Rough figures, taken from calculations and perturbed at random.

Result for the (Cu_{Ga} + C_{As}) complex in ZB gallium(III) arsenide, approximate HSE06 level, charge-state transition level (-/2-) under the CBM: 0.9 eV.
Approximate HSE06 | Ta on W's site next to a vacancy of W in 2H-WSe2 (P63/mmc) (remark: Ta_W–v_W(-3) may not be converged) | charge-state transition level (2-/3-) under the CBM | about 0.2 eV
At the approximate HSE06 level, the charge-state transition level (3+/+) under the CBM for the (N_{O} + C_{O}) complex in hafnium zirconate (HfZrO4) (Pc, monoclinic, ordered alloy phase) (remark: a level of C_O–N_O may be missing) is 2.5 eV.
With exchange and correlation described by approximate HSE06, the charge-state transition level (2+/+) under the CBM for the (Ti_{Al} + F_{O}) complex in α-aluminium oxide is about 4.49 eV.
When the (Vac_{Si} + Vac_{C}) complex in 4H-carborundum (P63mc, hexagonal) is treated with approximate HSE06, the charge-state transition level (0/-) under the CBM is about 0.8 eV.
For the charge-state transition level (2+/2-) under the CBM for C on O's site next to Sn on Hf's site in monoclinic HfO2 (P21/c), the approximate HSE06 value is 2.91 eV.
Using approximate HSE06, we find that the charge-state transition level (+/0) under the CBM for the (Vac_{Si} + Ge_{Si}) complex in 4H-carborundum (remark: Ge_Si–v_Si(+1) can rearrange into a lower defect; Ge_Si–v_Si(0) can rearrange into a lower defect; Ge_Si–v_Si can rearrange into a lower defect; at or just beyond a band edge in HSE06) is about 3.10 eV.
The approximate HSE06 functional places the charge-state transition level (6+/5+) under the CBM for the (Cu_{i} + N_{O}) complex in monoclinic hafnium dioxide (P21/c, monoclinic) (remark: the host may rearrange around N_O–Cu_i(+6); N_O–Cu_i(+6) may not be converged; N_O–Cu_i(+5) may not be converged) at about 4.81 eV.
For the (H_{i} + Ca_{Zr}) complex in m-zirconium oxide, we find the approximate HSE06 charge-state transition level (-/3-) under the CBM to be about 1.22 eV.
The short answer is that the approximate HSE06 charge-state transition level (0/-) under the CBM for the (Be_{B} + B_{N}) complex in h-boron nitride is about 2.4 eV.
For a system consisting of the (Zr_{Al} + N_{O}) complex in corundum (aluminium oxide) (remark: N_O–Zr_Al(+4) may not be converged; the host may rearrange around N_O–Zr_Al(+4)), the approximate HSE06 charge-state transition level (4+/2+) under the CBM is 7.3 eV.
In the case of Sn on In's site next to a vacancy of In in CuAu-I ordered InGaAs2 (P-4m2, an ordered alloy) (remark: Sn_In–v_In can rearrange into a lower defect; at or just beyond a band edge in HSE06), the charge-state transition level (+/0) under the CBM from approximate HSE06 is 0.95 eV.
For the (H_{i} + Vac_{C}) complex in carbon (C) (Fd-3m, cubic) (remark: v_C–H_i(-3) may not be converged), the charge-state transition level (2-/3-) under the CBM at the approximate HSE06 level of theory is -0.1 eV.
Approximate HSE06 predicts the charge-state transition level (5+/4+) under the CBM for the (N_{O} + F_{O}) complex in rhombohedral lanthanum aluminum oxide (R-3c, rhombohedral) to be 4.55 eV.
For the charge-state transition level (-/2-) under the CBM of the (N_{S} + C_{S}) complex in tungstenite (tungsten disulphide) (P63/mmc, hexagonal) (remark: C_S–N_S(-2) has its parts in two layers), approximate HSE06 yields about 0.1 eV.
